Machine-learning estimates for known or invented materials.

TaPt2Be [P4/mmm], Pt and Be on each other's sites, charge: 0 by ML-r2SCAN meta-GGA → energy required to interchange two atoms on nearby lattice sites 1.47 eV
Li2ScB4MoO10 [Amm2], Sc and Mo on each other's sites, charge: 0 by ML-r2SCAN meta-GGA → energy required to interchange two atoms on nearby lattice sites 0.34 eV